Machine-learning estimates, not calculations

- cubic LaH2 (111) on a hexagonal NiSb (10-10) substrate: ML-estimated r2SCAN+rVV10 work of separation W_sep 1.47 J/m2
- cubic SrMg (100) on a PbFCl-type LaSF (001) substrate: ML-estimated r2SCAN+rVV10 (remark: this method failed a lab check: work of separation) work of separation W_sep 0.97 J/m2